Crystal	Symmetry	Case	Method	Remark	Result
Hg2SiTe4	I-4, no. 82	-	ML-r2SCAN+rVV10	-	K_0 33.0 GPa
Mg14O16VZn	P4/mmm, no. 123	-	ML-r2SCAN+U	-	average electron effective mass 0.36 m_0
Al15Mo3N26Ti9	P42/m, no. 84	-	ML-r²SCAN	-	direction-averaged coefficient of linear thermal expansion (CLTE) at 300 K 5.5 ppm/K
CaZr6Ti3Zn12Ga6	P4/nmm	-	ML-r²SCAN	-	plasma frequency ω_p 2.53 eV
KCr15S24	P2	(110) surface	an ML model of the study of adsorption in HSE06 (starting from r2SCAN+rVV10's structures)	-	adsorption energy E_ads of O at the HSE06 level 0.55 eV
InSe3Y	Pnma, no. 62	missing selenium atom, at the allowed chemical potentials that minimize its formation energy	ML-r2SCAN+rVV10 with HSE06 band edges	further charges may be stable	formation energy with the Fermi level at midgap 1.14 eV
BMg3N3	P4/mmm, no. 123	aluminum atom occupying a magnesium lattice site, at the allowed chemical potentials that minimize its formation energy	ML-r2SCAN with HSE06 band edges	further charges may be stable	formation energy with the Fermi level at midgap -0.02 eV
ML MoSSe (Se side down) in contact with Au(111)	-	-	ML-r2SCAN+rVV10	-	unrelaxed W_sep 0.63 J/m^2
BaHfSnP3ClO12	P63/m	-	ML-r²SCAN	without LO-TO splitting	top zone-centre optical mode 1221 cm⁻¹
Co6O14Sr5	P21/c, no. 14	holmium atom occupying a strontium lattice site	ML-DD-RSH-CAM	further charges may be stable; 4f levels left out	donor level (+/0) above E_v 2.77 eV
Ni(100) [Fm-3m] on InGaN2(010) [Pmc21] [wurtzite (10-10)]	-	-	ML-r2SCAN+rVV10	this method failed a lab check	W_sep 2.89 J/m^2
GaGeLaRh	Cmc21, no. 36	-	ML-r²SCAN	-	modulus of rigidity (G) 39.7 GPa